Crystal	Theory	Energy per unit interface area [J/m^2]
AlSb(001) with a Pt₅Ga₃ overlayer	ML-r²SCAN	-0.26
ZnO(101̄0) with a Tl overlayer	ML-r²SCAN	0.91
4H-SiC(0001̄) with a HfGa₃ overlayer	ML-r²SCAN	1.65
GaN(0001̄) with a ScAs overlayer	ML-r²SCAN	1.10